At the ML-HSE06 + SOC level, the junction between InGaAs (56.25% In) and Zn0.75Cd0.25S0.625Se0.375 grown on GaAs(001) (remark: this method failed a lab check) shows a hole barrier from the first layer into the second of 1.4 eV.